Values estimated by a neural network for known or invented materials:

- 1L HfSe₂ on a Cu(111) electrode: ML-r²SCAN+rVV10 with HSE06 band edges (remark: this method failed a lab check) E_c − E_F at the interface 0.17 eV
- 1L HfSe₂ on an Os(0001) electrode: ML-r²SCAN+rVV10 with HSE06 band edges (remark: this method failed a lab check) E_c − E_F at the interface 0.32 eV
- 1L phosphorene on an Os(0001) electrode: ML-r²SCAN+rVV10 with HSE06 band edges (remark: this method failed a lab check) E_c − E_F at the interface 0.45 eV
- monolayer arsenene on TaSe2: ML-r²SCAN+rVV10 with HSE06 band edges (remark: this method failed a lab check) E_c − E_F at the interface 1.68 eV
- monolayer ZrS3 on VS2: ML-r²SCAN+rVV10 with HSE06 band edges (remark: this method failed a lab check) E_c − E_F at the interface 0.95 eV
- 1L ZrS₂ on a Hf(0001) electrode: ML-r²SCAN+rVV10 with HSE06 band edges (remark: this method failed a lab check) E_c − E_F at the interface 0.61 eV
- 1L WSSe (Se side down) on a HfSiS electrode: ML-r²SCAN+rVV10 with HSE06 band edges (remark: this method failed a lab check) E_c − E_F at the interface 1.48 eV
- monolayer Bi2Te3 on Co(10-10): ML-r²SCAN+rVV10 with HSE06 band edges (remark: this method failed a lab check) E_c − E_F at the interface -0.70 eV
- 1L PtS₂ on an Ag(110) electrode: ML-r²SCAN+rVV10 with HSE06 band edges (remark: this method failed a lab check) E_c − E_F at the interface 0.77 eV
- monolayer HfS2 on Rh(111): ML-r²SCAN+rVV10 with HSE06 band edges (remark: this method failed a lab check) E_c − E_F at the interface 0.55 eV
- monolayer SnSe on AuAl2(111): ML-r²SCAN+rVV10 with HSE06 band edges (remark: this method failed a lab check) E_c − E_F at the interface 0.67 eV
- 1L MoSSe (S side down) on a Nb(110) electrode: ML-r²SCAN+rVV10 with HSE06 band edges (remark: this method failed a lab check) E_c − E_F at the interface 0.66 eV
- 1L phosphorene on a TiN(110) electrode: ML-r²SCAN+rVV10 with HSE06 band edges (remark: this method failed a lab check) E_c − E_F at the interface 0.42 eV
- monolayer α-In2Se3 (octahedral In down) on Ga(010): ML-r²SCAN+rVV10 with HSE06 band edges (remark: this method failed a lab check) E_c − E_F at the interface -0.27 eV
- 1L ZrSe₃ on an In(101) electrode: ML-r²SCAN+rVV10 with HSE06 band edges (remark: this method failed a lab check) E_c − E_F at the interface 0.36 eV
- 1L GaS on a 1T-TaSe₂ electrode: ML-r²SCAN+rVV10 with HSE06 band edges (remark: this method failed a lab check) E_c − E_F at the interface 1.41 eV
- monolayer PtS2 on VTe2: ML-r²SCAN+rVV10 with HSE06 band edges (remark: this method failed a lab check) E_c − E_F at the interface 0.74 eV
- monolayer GaS on V(100): ML-r²SCAN+rVV10 with HSE06 band edges (remark: this method failed a lab check) E_c − E_F at the interface 1.78 eV
- 1L ZrSe₂ on a Ta(100) electrode: ML-r²SCAN+rVV10 with HSE06 band edges (remark: this method failed a lab check) E_c − E_F at the interface 0.45 eV
- 1L PtSe₂ on a Sn(101) electrode: ML-r²SCAN+rVV10 with HSE06 band edges (remark: this method failed a lab check) E_c − E_F at the interface 0.73 eV
- 1L PdSe₂ on a Pt(100) electrode: ML-r²SCAN+rVV10 with HSE06 band edges (remark: this method failed a lab check) E_c − E_F at the interface 0.96 eV
- 1L GeS on a Nb(110) electrode: ML-r²SCAN+rVV10 with HSE06 band edges (remark: this method failed a lab check) E_c − E_F at the interface 1.14 eV
- 1L MoTe₂ on a Pt(100) electrode: ML-r²SCAN+rVV10 with HSE06 band edges (remark: this method failed a lab check) E_c − E_F at the interface 0.82 eV
- 1L ZrS₃ on a NiSi₂(111) electrode: ML-r²SCAN+rVV10 with HSE06 band edges (remark: this method failed a lab check) E_c − E_F at the interface 0.12 eV
- 1L h-BN on a Sb(0001) electrode: ML-r²SCAN+rVV10 with HSE06 band edges (remark: this method failed a lab check) E_c − E_F at the interface 3.09 eV
- 1L SnO on a CoSi₂(110) electrode: ML-r²SCAN+rVV10 with HSE06 band edges (remark: this method failed a lab check) E_c − E_F at the interface 1.59 eV
- 1L arsenene on a MoSi₂(110) electrode: ML-r²SCAN+rVV10 with HSE06 band edges (remark: this method failed a lab check) E_c − E_F at the interface 0.70 eV
- 1L WSi₂N₄ on a Cr(100) electrode: ML-r²SCAN+rVV10 with HSE06 band edges (remark: this method failed a lab check) E_c − E_F at the interface 0.29 eV
- 1L PdS₂ on a Cu(110) electrode: ML-r²SCAN+rVV10 with HSE06 band edges (remark: this method failed a lab check) E_c − E_F at the interface 0.57 eV
- 1L h-BN on a VSe₂ electrode: ML-r²SCAN+rVV10 with HSE06 band edges (remark: this method failed a lab check) E_c − E_F at the interface 3.90 eV
- monolayer α-In2Se3 (octahedral In down) on VN(100): ML-r²SCAN+rVV10 with HSE06 band edges (remark: this method failed a lab check) E_c − E_F at the interface -0.50 eV
- 1L ZrNCl on an IrTe₂ electrode: ML-r²SCAN+rVV10 with HSE06 band edges (remark: this method failed a lab check) E_c − E_F at the interface 0.45 eV